Estimates, from a fitted model

# ML-estimated bandgap [eV]; ML-estimated Debye temperature θ_D [K]
Bi$_{2}$Ga$_{3.92}$Sb$_{0.08}$Te$_{9}$ | 0.62 173
NbCsSiO$_{5}$ | 3.9 402
Y2Se3 (Ia-3) | 2.3 247
InBa$_{2}$LiSe$_{4}$ | 2.5 206
N$_{3}$RbSn$_{2}$ | 1.6 364
RbNdZn2Cl2O3 | 5.0 250
Ca1.8Pb0.2P2O6 | 5.2 468
bismuth selenochloride (BiSeCl) | 1.5 149
potassium hexachlorohafnate (K$_{2}$HfCl$_{6}$) | 5.1 179
Tl0.6Pb0.4PS3 | 2.4 182
In$_{0.47}$Ga$_{0.53}$As | 0.78 280
Mg$_{2}$Ge$_{0.1}$Si$_{0.9}$ | 0.8 565
CuTl$_{6}$W$_{0.2}$Te$_{1.8}$O$_{10}$ | 2.3 187
Sn0.98Ge0.02Se3 | 1.2 179
Ru0.79Hf0.21S0.28Se1.72 | 0.71 289
Na$_{2}$CeP$_{2}$O$_{8}$ | 2.6 421
tetragonal Nb$_{2}$Mn$_{3}$O$_{8}$ (I4$_{1}$/a) | 2.6 459
FeAl$_{2}$Se$_{4}$ | 1.9 247
Ni$_{2}$CdN$_{2}$ | 0.9 353
CaB2Se4 | 2.8 243
Cs5Bi5S12 | 1.5 147
Y0.7Sm0.3VO4 | 3.6 444
Cu$_{3}$Ta$_{0.96}$Sb$_{0.04}$O$_{2}$S$_{2}$ | 2.6 258
tetragonal Na$_{1.2}$K$_{0.8}$MnSb$_{2}$Se$_{6}$ (I4/mcm) | 1.3 164